# Approximate values from a learned model (not simulated directly)

ML-r2SCAN with HSE06 band edges run on orthorhombic AlAgP2S6 (Fdd2, #43), substitutional Bi on the S site (Bi_S) (remark: further charges may be stable) finished: transition level above valence band (0/-1) = 1.8 eV